{"compound": "tetragonal ordered Fe2W0.5Mo2.5", "space_group": "P4/mmm", "method": "ML-r²SCAN", "luminous transmittance T_lum for a 10 nm thin film [%]": 15}
{"compound": "Pt2AsTe", "space_group": "P-6m2", "method": "ML-r²SCAN", "luminous transmittance T_lum for a 10 nm thin film [%]": 27}
{"compound": "cubic Ti6ZnSn", "space_group": "Pm-3", "method": "ML-r²SCAN", "luminous transmittance T_lum for a 10 nm thin film [%]": 25}
{"compound": "Pd2AlAu3", "space_group": "P4/mmm", "method": "ML-r²SCAN", "luminous transmittance T_lum for a 10 nm thin film [%]": 32}
{"compound": "monoclinic Y3Pt4W2", "space_group": "C2/m", "method": "ML-r²SCAN", "luminous transmittance T_lum for a 10 nm thin film [%]": 23}
{"compound": "hexagonal Zr3NiFeIrAl3", "space_group": "P-6", "method": "ML-r²SCAN", "luminous transmittance T_lum for a 10 nm thin film [%]": 17}
{"compound": "Ti3VZn3", "space_group": "C2/m", "method": "ML-r²SCAN", "luminous transmittance T_lum for a 10 nm thin film [%]": 21}
{"compound": "tetragonal BaPd2GeSb", "space_group": "I4mm", "method": "ML-r²SCAN", "luminous transmittance T_lum for a 10 nm thin film [%]": 42}